Machine-learning estimates for real and hypothetical materials.

[ML-DFT-r2SCAN] Sc2Mo2Si2C [C2/m]: interband ε2 (0.75 eV) = 36.2
[ML-DFT-r2SCAN] Ba5CuAu2 [I4/mcm]: interband ε2 (0.75 eV) = 45.1
[ML-DFT-r2SCAN] Ga7SiSnW7Au32 [Pm]: interband ε2 (0.75 eV) = 59
[ML-DFT-r2SCAN] AlIn2Si3Rh3 [C2]: interband ε2 (0.75 eV) = 29.3
[ML-DFT-r2SCAN] TaBe22 [Fd-3m]: interband ε2 (0.75 eV) = 36.4
[ML-DFT-r2SCAN] BaMoAlP2 [I-4m2]: interband ε2 (0.75 eV) = 13.8
[ML-DFT-r2SCAN] Ag3Zn4 [R-3]: interband ε2 (0.75 eV) = 19.4
[ML-DFT-r2SCAN] Pd5ZnTi4 [P4/mmm]: interband ε2 (0.75 eV) = 55
[ML-r2SCAN+rVV10] Rh2AlPAs [P21/m]: interband ε2 (0.75 eV) = 26.6
[ML-DFT-r2SCAN] PdGa2 [Fm-3m]: interband ε2 (0.75 eV) = 26.4
[ML-DFT-r2SCAN] BaLa2MgBi4 [Cmcm]: interband ε2 (0.75 eV) = 8.7
[ML-DFT-r2SCAN] Pd8IrP2 [C2/m]: interband ε2 (0.75 eV) = 61
[ML-DFT-r2SCAN] ZrScNiZn [F-43m]: interband ε2 (0.75 eV) = 39.8
[ML-DFT-r2SCAN] Sc4CSe3 [Cmmm]: interband ε2 (0.75 eV) = 11.1
[ML-DFT-r2SCAN] Y5TiAl9Zn7 [Cmcm]: interband ε2 (0.75 eV) = 46.7
[ML-DFT-r2SCAN] Sc2FeAl [Cmcm]: interband ε2 (0.75 eV) = 35.7
[ML-DFT-r2SCAN] CaPr2Cu4Ga2 [C2/m]: interband ε2 (0.75 eV) = 55
[ML-DFT-r2SCAN] Al18Ga3Ag4Pd3 [Immm]: interband ε2 (0.75 eV) = 44.1
[ML-DFT-r2SCAN] La2Rh3Zn4Ga [P-4m2]: interband ε2 (0.75 eV) = 53
[ML-DFT-r2SCAN] Y12Cr2Ga9FeAg3 [C2/m]: interband ε2 (0.75 eV) = 39.0
[ML-DFT-r2SCAN] Ca2AgZn3Al4 [P-4m2]: interband ε2 (0.75 eV) = 27.2
[ML-DFT-r2SCAN] SnW2Se6 [C2/m]: interband ε2 (0.75 eV) = 10.8
[ML-DFT-r2SCAN] Sc3Ni2Al3 [P-62m]: interband ε2 (0.75 eV) = 48.0
[ML-DFT-r2SCAN] Ca6BiTe2Se3 [C2/m]: interband ε2 (0.75 eV) = 2.43
[ML-DFT-r2SCAN] Ca8AuGa2 [C2/m]: interband ε2 (0.75 eV) = 37.7
[ML-DFT-r2SCAN] SrTaRh [P4/nmm]: interband ε2 (0.75 eV) = 18.0
[ML-r2SCAN+rVV10] CsKAu2Te2 [P-3m1]: interband ε2 (0.75 eV) = 8.6
[ML-DFT-r2SCAN] MnCrGeRh6Au4 [P4mm]: interband ε2 (0.75 eV) = 69
[ML-DFT-r2SCAN] YNiAg2 [I4/mmm]: interband ε2 (0.75 eV) = 16.9
[ML-DFT-r2SCAN] Cu7In2Al2 [C2/m]: interband ε2 (0.75 eV) = 47.4
[ML-DFT-r2SCAN] PrGa2Br2 [I4/mmm]: interband ε2 (0.75 eV) = 4.87
[ML-DFT-r2SCAN] Y6Al2BC [Fm-3m]: interband ε2 (0.75 eV) = 9.8